Q: What does ML-r2SCAN give for a neutral missing O atom (V_O) in Al₂Si₂O₇ in Pnma, no. 62 (μ_O at the O-rich limit)?
A: The defect formation energy is 5.82 eV.